Q: What does ML-r2SCAN+rVV10 with HSE06 band edges give for P4/n SrBr2(001) on R-3m KLaO2(10-14)?
A: The valence band step from the substrate to the film is -0.89 eV.

Q: What does ML-r2SCAN give for ZrPdAs in P-62m?
A: The shear modulus of elasticity is 55 GPa.

Q: What does ML-r2SCAN+rVV10 give for Al4Ti3O12 in Cmmm?
A: The estimated energy band gap is 2.41 eV.

Task: estimate the ML-r2SCAN result for Nd2Ir9B6 in P6/mmm.
Answer: electron-phonon resistivity at 300 K 18.2 μΩ cm

Task: estimate the ML-r2SCAN+rVV10 result for BaBr2(100) on SiO2(001) (P4_12_12) (remark: this method failed a lab check).
Answer: interface separation energy 1.44 J/m^2

Q: What does ML-r2SCAN give for RbKPdH2 in R-3m?
A: The estimated energy band gap is 1.75 eV.

Q: What does ML-r2SCAN+rVV10 give for C2H6N4NaO4P in C2/c?
A: The shear modulus of elasticity is 11.6 GPa.

Task: estimate the ML-r2SCAN result for amorphous La14Te86 (remark: a learned potential made the glass).
Answer: static relative permittivity 34.5

Task: estimate the ML-r2SCAN+rVV10 with HSE06 band edges result for interstitial Cl in HgBeTe2 in I-42d (in the growth that favours it most) (remark: further charges may be stable).
Answer: energy of defect formation with the Fermi level at the gap centre 2.36 eV

Q: What does ML-r2SCAN+rVV10 give for amorphous Fe96Ge4 oxide (remark: a learned potential made the glass)?
A: The gravimetric density is 5.15 g cm⁻³.

Task: estimate the ML-r2SCAN with HSE06 band edges result for a N interstitial in Hf2N2O in P-3m1 (remark: further charges may be stable).
Answer: (0/+) charge transition level above the VBM 0.54 eV

Q: What does ML-r2SCAN+rVV10 give for LuBiS3 in bilayer form (remark: this method failed a lab check)?
A: The separation work is 0.298 J/m^2.